Estimates, from a fitted model

# ML-estimated enthalpy of formation [eV per atom]
Co3Sb | -0.04
Pt₈In | -0.16
BaFe2Br8 | -1.2
AgNb₂F₁₁ | -2.9
Ta₃K₉Li₄O₁₄ | -2.4
Ag₂Sb | 0.01
Sb₂Te₂.₉₄Se₀.₀₆Na₀.₀₅ | -0.14
Bi₃Ba₅ | -1.1
MoN2 | -0.25
HgCd₆V₄O₁₇ | -1.9
Ag₃Si | 0.04
HfAl₀.₅Zn₂.₅ | -0.35
CeBa₂I₄H₂₇O₁₅ | -1.3
CuSeO4 | -0.8
PrInGd₂ | -0.42
LaO3 | -2.4